Surrogate-model predictions

Crystal, Theory, Remark, Interfacial work of separation [J/m²]
Fm-3m lanthanum(100)/P63/mmc beryllium(10-10), ML-estimated r2SCAN+rVV10, -, 3
Ca(111) on WO2(100) (tugarinovite structure), ML-estimated r2SCAN+rVV10, "this method has passed no lab check, and failed one on pairs that react", 2.1
Pm-3n Mo3Si(100) on Fm-3m SrTe(100), ML-estimated r2SCAN+rVV10, this method failed a lab check: work of separation, 1.4
P-421c Pd4Se(100)/Pnma SRO(100), ML-estimated r2SCAN+rVV10, -, 2.1
Pnma nickel germanide (001)/I4/mcm pentaniobium trisilicide (110), ML-estimated r2SCAN+rVV10, -, 3.6
Fm-3m lanthanum(100)/Pm-3m TaIr3(100), ML-estimated r2SCAN+rVV10, -, 4.3
R-3m arsenic(0001)/P42/m La2Pd2O5(100), ML-estimated r2SCAN+rVV10, this method failed a lab check: work of separation, 0.6
Fm-3m silver(110)/R32 nickel subsulfide (21-31), ML-estimated r2SCAN+rVV10, -, 1.2
Fddd titanium disilicide (111)/Fm-3m silver chloride (100), ML-estimated r2SCAN+rVV10, this method failed a lab check: work of separation, 0.9
Fm-3m potassium hydride (100)/P-43m copper vanadium selenide (100), ML-estimated r2SCAN+rVV10, -, 0.9
P4/nmm lanthanum fluorosulfide (001)/C2/m zinc metavanadate (10-1), ML-estimated r2SCAN+rVV10, -, 0.4
Fm-3m palladium(100)/Fm-3m gold(100), ML-estimated r2SCAN+rVV10, -, 3.2
strontium(001) coating on yttrium disilicate (110), ML-estimated r2SCAN+rVV10, this method failed a lab check: a work of adhesion's change between two substrates, 0.8
I4/mcm dihafnium silicide (101)/Immm Ti3B4(001), ML-estimated r2SCAN+rVV10, -, 3.4
Pm-3m MgAu(110)/Immm Nb3B4(101), ML-estimated r2SCAN+rVV10, -, 2.8
Fm-3m VH2(111) on Fm-3m TiN(100), ML-estimated r2SCAN+rVV10, -, 1.5